Estimated by a model fitted to DFT

According to surrogate hybrid DFT (HSE06), the complex formed by nitrogen-site tellurium and the vanadium interstitial in wurtzite gallium nitride (P6_3mc) (remark: shallow levels aren't counted) has an E_c − ε(+4/+3) of 2.38 eV.